Surrogate-model predictions for real and hypothetical materials

According to ML-r2SCANh, monoclinic ClEuO3Ti (space group C2/m, monoclinic) has an ε(0) of 23.0. According to ML-r2SCAN+rVV10, triclinic C14H13N2O6V (space group P-1, triclinic) has an effective mass of a hole (m*_h) of 8.8 m_0. At the ML-DFT-r2SCAN level, Nb3Al/SiO2 (remark: a learned potential made the glass; this method failed a lab check) shows a WF_eff of 3.98 eV. According to ML-r2SCAN+rVV10, trigonal AgO2Y (space group P3m1, trigonal) has an effective mass of a hole (m*_h) of 2.23 m_0.